# Approximate values from a learned model for possibly hypothetical materials (not calculations)

| Formula | Space group | Case | Method | Migration energy barrier [eV] |
|---|---|---|---|---|
| Cu2CdSnSe4 | I-42m | Cu migration by the vacancy mechanism, charge: 1, path: the easiest | ML-HSE06 on a learned potential's paths | 1.06 |
| In2IrNd | Cmcm, No. 63 | migration of the Ir vacancy, path: the easiest | ML-r2SCAN on a learned potential's paths | 1.80 |
| BiLa4NS2 | P3, No. 143 | migration of the N vacancy, path: the easiest | ML-r2SCAN on a learned potential's paths | 2.01 |
| Mn3Ge | Pm-3m, No. 221 | migration of the Mn vacancy, path: the easiest | ML-r2SCAN on a learned potential's paths | 0.79 |
| In3ScLa4O12 | C222_1, No. 20 | migration of the O vacancy, ion charge: -2, path: the easiest | ML-r2SCAN on a learned potential's paths | 0.54 |
| Mg2Pt3Si | R-3m | Pt migration by the vacancy mechanism, path: the easiest | ML-r2SCAN on a learned potential's paths | 1.80 |
| La3TbTiMn3O14 | Fd-3m | La migration by the vacancy mechanism, charge: 3, path: the easiest | ML-HSE06 on a learned potential's paths | 3.28 |
| ZnInSr2O5 | P6_3/mmc, No. 194 | migration of the O vacancy, ion charge: -2, path: the easiest | ML-r2SCAN on a learned potential's paths | 0.85 |
| VSr3Sb3 | P-1, No. 2 | migration of the Sb vacancy, path: the easiest | ML-HSE06 on a learned potential's paths | 1.26 |
| Zn7MgO8 | F-43m, No. 216 | Mg interstitial migration, ion charge: 2, path: the easiest | ML-r2SCAN+rVV10 on a learned potential's paths | 1.17 |
| InPdLi2 | F-43m, No. 216 | Pd interstitial migration, path: the easiest | ML-r2SCAN on a learned potential's paths | 0.38 |
| RbCu3S2 | P-3m1 | Rb migration by the interstitial mechanism, charge: 2, path: the easiest | ML-r2SCAN+rVV10 on a learned potential's paths | 0.49 |
| CdCaTe2 | R3m, No. 160 | migration of the Ca vacancy, ion charge: 2, path: the easiest | ML-HSE06 on a learned potential's paths | 0.61 |
| Co5Ge3 | P-62m | Ge migration by the vacancy mechanism, path: the easiest | ML-r2SCAN on a learned potential's paths | 0.71 |
| Ni2TeS3 | P4_332, No. 212 | migration of the S vacancy, path: the easiest | ML-r2SCAN on a learned potential's paths | 1.34 |
| Ti2Sc2O7 | Fd-3m, No. 227 | migration of the Sc vacancy, ion charge: 3, path: the easiest | ML-r2SCAN on a learned potential's paths | 1.77 |
| Dy2Ge2O7 | Fd-3m, No. 227 | Ge interstitial migration, ion charge: 2, path: the easiest | ML-r2SCAN on a learned potential's paths | 1.38 |
| Lu2BaO4 | P2_1/m, No. 11 | migration of the Ba vacancy, ion charge: 2, path: the easiest | ML-r2SCAN on a learned potential's paths | 0.96 |
| Y2Hf2O7 | Fd-3m | Y migration by the vacancy mechanism, charge: 3, path: the easiest | ML-r2SCAN on a learned potential's paths | 2.49 |
| Au5Ag5Mg2 | C2/m, No. 12 | migration of the Mg vacancy, path: the easiest | ML-r2SCAN on a learned potential's paths | 1.14 |
| V3Ge | Pm-3n, No. 223 | vanadium interstitial migration, path: the easiest | ML-r2SCAN on a learned potential's paths | 0.06 |
| AlInP2 | P21 | Al migration by the vacancy mechanism, charge: 3, path: the easiest | ML-HSE06 on a learned potential's paths | 1.81 |
| GaSc2O4 | Pc, No. 7 | migration of the O vacancy, ion charge: -2, path: the easiest | ML-r2SCAN on a learned potential's paths | 0.77 |
| ScSmO3 | Ibca, No. 73 | migration of the Sc vacancy, ion charge: 3, path: the easiest | ML-HSE06 on a learned potential's paths | 2.28 |
| Fr2KSb | P4/nmm | K migration by the interstitial mechanism, path: the easiest | ML-r2SCAN on a learned potential's paths | 0.20 |
| RbNbO3 | R3c | Rb migration by the interstitial mechanism, charge: 1, path: the easiest | ML-r2SCAN on a learned potential's paths | 0.25 |
| CuY2LiSe4 | P2/m, No. 10 | Cu interstitial migration, ion charge: 1, path: the easiest | ML-r2SCAN on a learned potential's paths | 0.32 |
| WGd2O6 | P2_12_12_1, No. 19 | Gd interstitial migration, ion charge: 3, path: the easiest | ML-HSE06 on a learned potential's paths | 0.53 |
| Cu3Ca2O5 | Cmmm, No. 65 | migration of the O vacancy, ion charge: -2, path: the easiest | ML-HSE06 on a learned potential's paths | 0.93 |
| ReLi5O6 | C2/m, No. 12 | migration of the Li vacancy, ion charge: 3, path: the easiest | ML-HSE06 on a learned potential's paths | 0.65 |
| Pb3Ga3Ge2BiO14 | P321, No. 150 | Pb interstitial migration, ion charge: 2, path: the easiest | ML-HSE06 on a learned potential's paths | 0.38 |
| Sr2Y2O5 | Pnma | Sr migration by the vacancy mechanism, charge: 2, path: the easiest | ML-r2SCAN on a learned potential's paths | 1.20 |